Estimated by a model fitted to DFT

P63/mmc Zn(0001) on P213 PdGa(110) by ML-r2SCAN+rVV10 → work of interfacial separation 2.3 J/m^2
LuPd (110) (Pm-3m)/Ta (111) (Im-3m) junction by ML-r2SCAN+rVV10 → work of interfacial separation 3 J/m^2
Pm-3m NiAl(110) on Pnma NiGe(101) by ML-r2SCAN+rVV10 → work of interfacial separation 3 J/m^2
Ru7B3 (10-10) (P6_3mc)/MnAs (10-11) (P6_3/mmc) junction by ML-r2SCAN+rVV10 → work of interfacial separation 3.4 J/m^2
InTaO4 (11-1) (P2/c)/NaTlO2 (10-14) (R-3m) junction by ML-r2SCAN+rVV10 → work of interfacial separation 1.1 J/m^2
Na2HgO2 (110) (I4/mmm)/IrSb3 (110) (Im-3) junction by ML-r2SCAN+rVV10 → work of interfacial separation 0.8 J/m^2
Im-3m Fe(110) on Pm-3m HoRh(110) by ML-r2SCAN+rVV10 → work of interfacial separation 3.4 J/m^2
C2/m AlNbO4(20-1) on I4/mmm Sr2ZnN2(001) by ML-r2SCAN+rVV10 → work of interfacial separation 2.4 J/m^2